* La2CoTeC (Pnma, #62): ML-r²SCAN intraband plasma frequency 1.7 eV
* Pmc21 InGaN2(010) [wurtzite (10-10)] on I4/mmm Dy2O2Te(103): ML-r2SCAN+rVV10 with HSE06 band edges (remark: 4f levels left out) valence band step from Dy2O2Te to InGaN2 -1.0 eV
* Sr4CaAg2 (P4/nmm): ML-r²SCAN ΔE_f -0.1 eV/atom
* YTiC2 (P63/mmc, #194), neutral V(C) center, C-rich: ML-r²SCAN defect formation enthalpy ΔH_f 0.4 eV